These calculated values have been blurred a little, so none is exact

1. monoclinic ZrO2, extra, interstitial fluorine atom beside fluorine in place of one oxygen atom: approximate HSE06 (remark: F_O–F_i can rearrange into a lower defect; the host may rearrange around F_i(0); F_i can rearrange into a lower defect) binding energy for F_O(+1) + F_i(0) → F_O–F_i(+1) 0 eV
2. θ-Al2O3, nearest-neighbour configuration of N substituting for O and substitutional F on the O site: approximate HSE06 binding energy of the +1 complex -0.04 eV
3. wurtzite GaN, complex of the Ca-on-Ga substitution and the Al_Ga substitutional defect at nearest-neighbour separation: approximate HSE06 binding energy with the Fermi level at the valence band's top 0.17 eV
4. beta-Ga2O3, first-neighbour pair formed by N at a site normally held by O and a single Ga vacancy: approximate HSE06 (remark: N_O–v_Ga can rearrange into a lower defect; v_Ga(+1) can rearrange into a lower defect; the host may rearrange around v_Ga(+1); v_Ga can rearrange into a lower defect) pair binding energy at total charge +4 6.83 eV
5. monoclinic HfO2, Mg on Hf's site next to a vacancy of O: approximate HSE06 complex binding energy for total charge -2 0.33 eV
6. 4H-SiC, substitutional Al on the Si sublattice paired with a F_C substitution: approximate HSE06 fixed-charge binding energy (q = 0) 1.66 eV